Surrogate-model predictions

bulk 2H-WSe2, Ag on W's site next to S on Se's site | estimated HSE06 | binding energy (positive if they attract) (Ag_W(-1) + S_Se(0) → Ag_W–S_Se(-1)) 0.35 eV
4H-SiC (P63mc), vanadium (V, which isn't a vacancy) on C's site next to interstitial vanadium (V, which isn't a vacancy) | ML-estimated HSE06 | binding energy of the complex for vanadium_C⁻ + vanadiumᵢ⁰ -> (vanadium_C–vanadiumᵢ)⁻ (> 0 is attractive) 1.47 eV